ML estimates for possibly hypothetical materials (not simulated directly).

Mg$_5$Sc$_2$Ru$_2$Pt$_3$ (C2/m, no. 12) by ML-DFT (r2SCAN) -> predicted E$_{gap}$ 0.00 eV
SrY$_2$Mg$_9$ (R$\bar{3}$m, no. 166) by ML-DFT (r2SCAN) -> predicted E$_{gap}$ 0.00 eV
K$_4$Hf$_6$AuCl$_{18}$ (C2/m, no. 12) by ML-r2SCAN+rVV10 -> predicted E$_{gap}$ 0.24 eV
MgAgAl (Pnma, no. 62) by ML-DFT (r2SCAN) -> predicted E$_{gap}$ 0.00 eV
C$_{24}$H$_{12}$B$_2$N$_4$O$_4$ (P$\bar{1}$, no. 2) by ML-r2SCAN+rVV10 -> predicted E$_{gap}$ 0.92 eV
Am1 As1 O16 Sr4 Tc5 Zn1 (P3m1) by ML-DFT (r2SCAN) -> predicted E$_{gap}$ 0.00 eV
Ge4Bi3Au2S21 (P4mm) by ML-r2SCAN+rVV10 -> predicted E$_{gap}$ 0.00 eV
Rb2SrTaO3N (Pc) by ML-r2SCAN+rVV10 -> predicted E$_{gap}$ 3.41 eV